A fitted model's guesses for real and hypothetical materials (not first-principles results)

orthorhombic InZn3La2(111) surface in Fmmm, no. 69 by ML-r²SCAN -> surface energy σ 0.9 J m⁻²
ML zirconium nitride chloride/zirconium ditelluride interface by ML-r²SCAN+rVV10 -> unrelaxed W_sep 0.2 J m⁻²